# Neural-network predictions for known or invented materials

[ML-r2SCAN] Si2CrV5 (P4/mmm, No. 123): bulk elastic modulus = 191 GPa